Surrogate-model predictions

Task: estimate the surrogate r²SCAN+rVV10 result for a P42/nmc Nb4O5 (201)/I4/mmm WSi2 (110) junction.
Answer: work of separation (WoS) 2.47 J/m^2

Task: estimate the surrogate r²SCAN+rVV10 result for a C2/m TaAs2 (10-1)/Im-3m W (110) junction.
Answer: work of separation (WoS) 3.09 J/m^2

Q: What does surrogate r²SCAN+rVV10 give for an I4/mcm W2B (101)/P21/c Bi2O3 (010) junction (remark: this method failed a lab check: work of separation)?
A: The work of separation (WoS) is 1.59 J/m^2.

Task: estimate the surrogate r²SCAN+rVV10 result for an I4/mcm Co2B (110)/R-3m Y2C (0001) junction.
Answer: work of separation (WoS) 3.56 J/m^2

Task: estimate the surrogate r²SCAN+rVV10 result for Fm-3m Cu(111) on Fm-3m AcH2(111).
Answer: work of separation (WoS) 2.01 J/m^2

Q: What does surrogate r²SCAN+rVV10 give for a P-6m2 WC (10-10)/Fm-3m LaSb (100) junction?
A: The work of separation (WoS) is 1.86 J/m^2.

Q: What does surrogate r²SCAN+rVV10 give for P63/mmc Hf(0001) on F-43m AlAs(111)A (remark: this method failed a lab check: work of separation)?
A: The work of separation (WoS) is 2.51 J/m^2.

Q: What does surrogate r²SCAN+rVV10 give for Pbcn V2C(010) on F-43m AlAs(110) (remark: this method failed a lab check: work of separation)?
A: The work of separation (WoS) is 2.53 J/m^2.